Rough figures, taken from calculations and perturbed at random

formula	symmetry	system	method	remark	result
α-Al2O3	-	Hf on Al's site next to a vacancy of O	approximate HSE06	-	transition level below conduction band (-2/-3) 0.69 eV
β-Ga2O3	-	Fe atom occupying a Ga site	approximate HSE06	-	0/-1 charge-state transition energy above the VBM 3.88 eV
monoclinic HfO2	P21/c	Al-on-Hf substitution adjacent to one Si atom in place of a host Hf atom	approximate HSE06	some electrons of Al_Hf–Si_Hf(-3) may be the host's own	-1/-3 charge-state transition energy above the VBM 5.43 eV
monoclinic ZrO2	-	Hf_Zr substitutional defect and a single Al atom replacing Zr on neighbouring sites	approximate HSE06	-	E(0/-1) − E_VBM 1.21 eV
Hf0.5Zr0.5O2 in hafnia's polar orthorhombic form, with Hf and Zr in alternate (001) planes	-	Al on Hf's site next to W on Hf's site	approximate HSE06	some electrons of Al_Hf–W_Hf(-4) may be the host's own; Al_Hf–W_Hf(-4) may not be converged	ε(-2/-4) referenced to the valence band edge 4.95 eV
quartz (SiO2)	P3221	Al_Si substitution paired with a missing O atom	approximate HSE06	-	charge-neutral pair binding energy 2.41 eV
β-Si3N4	-	C occupying one Si site paired with Mg occupying one Si site at nearest-neighbour distance	approximate HSE06	-	0/-1 level below the conduction band minimum 3.99 eV
4H-SiC	-	vacancy on the Si sublattice and the F_i defect side by side	approximate HSE06	v_Si–F_i can rearrange into a lower defect	transition level above valence band (-1/-2) 3.22 eV